Surrogate-model predictions

Calculations on the Y2C3(110)/TaMoN(001) interface with surrogate r²SCAN+rVV10 yield a work per unit area to separate the interface into two free surfaces of 1.78 J m-2.
Calculations on the CdCN2(11-20)/Cu2HgSiS4(010) interface with surrogate r²SCAN+rVV10 yield a work per unit area to separate the interface into two free surfaces of 0.57 J m-2.